Machine-learning estimates, not calculations

Task: estimate the ML-HSE06 result for a Si-on-C antisite defect paired with a Zn substitutional on C in zincblende SiC.
Answer: Eb for (Si_{C}-Zn_{C})′ formed from Si_{C}× + Zn_{C}′ (energy released on pairing) 0.38 eV

Q: What does ML-estimated HSE06 give for a substitutional Se impurity paired with an interstitial Cu atom in Si?
A: The Eb for (Se_{Si}-Cuᵢ)• formed from Se_{Si}× + Cuᵢ• (energy released on pairing) is 0.64 eV.

Q: What does estimated HSE06 give for a Ga substitutional on Hf paired with a La substitutional on Hf in HfZrO₄ [Pc, No. 7] (ordered alloy)?
A: The Eb for (Ga_{Hf}-La_{Hf})• formed from Ga_{Hf}× + La_{Hf}• (energy released on pairing) is 1.16 eV.

Q: What does ML-HSE06 give for F on O's site next to interstitial Cr in MgO [Fm-3m]?
A: The Eb for (F_{O}-Crᵢ)•••• formed from F_{O}• + Crᵢ••• (energy released on pairing) is -1.34 eV.

Task: estimate the surrogate HSE06 result for a F substitutional on O paired with a La substitutional on Sn in rutile SnO₂ [P4₂/mnm, No. 136].
Answer: Eb for Fermi level in the middle of the gap (energy released on pairing) 0.9 eV

Q: What does ML-HSE06 give for a B substitutional on W paired with a Li substitutional on W in 2H-WS₂ [P6₃/mmc, No. 194]?
A: The Eb for (B_{W}-Li_{W})′′ formed from B_{W}′ + Li_{W}′ (energy released on pairing) is 0.62 eV.

Q: What does ML-estimated HSE06 give for a Mn substitutional on Zn paired with a Mn substitutional on Zn in ZnTe?
A: The Eb for neutral pair from neutral constituents (energy released on pairing) is 0.34 eV.

Q: What does estimated HSE06 give for C on Si's site next to Y on Si's site in α-quartz SiO2 [P3221]?
A: The Eb for (C_{Si}-Y_{Si})× formed from C_{Si}× + Y_{Si}× (energy released on pairing) is 1.52 eV.

Task: estimate the ML-estimated HSE06 result for a Be substitutional on Ga paired with a Re substitutional on Ga in GaAs.
Answer: Eb for (Be_{Ga}-Re_{Ga})• formed from Be_{Ga}′ + Re_{Ga}•• (energy released on pairing) 0.47 eV

Task: estimate the surrogate HSE06 result for a Be substitutional on Hf paired with a Zr substitutional on Hf in m-HfO₂.
Answer: Eb for Fermi level at the host's own trapped hole's level (energy released on pairing) 0.07 eV

Q: What does surrogate HSE06 give for Si on Mo's site next to Ta on Mo's site in 2H-MoS2 [P63/mmc]?
A: The Eb for (Si_{Mo}-Ta_{Mo})′′′ formed from Si_{Mo}′′ + Ta_{Mo}′ (energy released on pairing) is -0.85 eV.

Task: estimate the surrogate HSE06 result for a Ti-site vacancy paired with an interstitial Li atom in anatase TiO₂ [I4₁/amd, No. 141].
Answer: Eb for (V_{Ti}-Liᵢ)′′′ formed from V_{Ti}′′′′ + Liᵢ• (energy released on pairing) 1.29 eV